Surrogate-model predictions

{"formula": "cubic AuZn(110) on trigonal MgO2H2(0001)", "xc": "ML-r2SCAN+rVV10", "remark": "this method failed a lab check: work of separation", "work of separation W_sep [J/m2]": 0.4}
{"formula": "Ca(001) on B-ended MgB2(10−14) (aluminium diboride structure)", "xc": "ML-r2SCAN+rVV10", "remark": "this method has passed no lab check, and failed one on pairs that react", "work of separation W_sep [J/m2]": 1.9}
{"formula": "anti-CdI2-type Nb2C(01−11) covered by Pb(001)", "xc": "ML-r2SCAN+rVV10", "remark": "this method has passed no lab check, and failed one on pairs that react", "work of separation W_sep [J/m2]": 1.8}
{"formula": "R-3 La4Ti3O12(0001) on P-3m1 CaMg2Bi2(0001)", "xc": "ML-r2SCAN+rVV10", "work of separation W_sep [J/m2]": 1.1}